According to ML-r2SCAN+rVV10 with HSE06 band edges, substitutional yttrium on the cadmium site (Y_Cd) in MgCd₄Te₅ [R3m] (growth conditions most conducive to defect formation) (remark: further charges may be stable) has a formation energy for E_F in the middle of the band gap of 0.90 eV.